Please note that all values here are machine-learned estimates of the indicated method's results, not actual calculations or measurements. Some random noise has been added.

Result for a pair made of an In-for-Zr substitution and a N-for-O substitution in zircon (ZrSiO4), estimated hybrid DFT (HSE06) level, E_bind for neutral defects (positive if bound): 0.4 eV.
With estimated hybrid DFT (HSE06), the pairing energy for neutral defects (energy released on pairing) for a defect pair of Al replacing In and Cr replacing In in cubic indium(III) oxide is 0.2 eV.
Estimated hybrid DFT (HSE06) puts the binding energy (positive if they attract) (between neutral defects) for the Al_Zn–As_O center in zinc monoxide at 0.8 eV.
Estimated hybrid DFT (HSE06) | Cr on Mg's site next to interstitial N in MgO (Fm-3m) | binding energy (positive if they attract) (between neutral defects) | 5.57 eV
Estimated hybrid DFT (HSE06) binding energy of the complex for neutral defects (energy cost of separating the pair) for a defect pair of a substitutional ruthenium impurity at the cerium site and the iron interstitial in ceria (CeO2) (Fm-3m): 3.6 eV.
The table lists the estimated hybrid DFT (HSE06) E_bind (neutral pair from neutral constituents, positive means attraction) for a Ge_Al-Bᵢ pair in zinc-blende aluminum arsenide (F4̄3m, No. 216) as 1.0 eV.
